Approximate values from a learned model for materials that may not exist (not first-principles results):

Crystal; Symmetry; Method; Result
PtGaSb; P2/m; ML-r²SCAN; bulk modulus B0 108 GPa
Sc₈RuSn₂; Immm; ML-r²SCAN; plasma energy 2.00 eV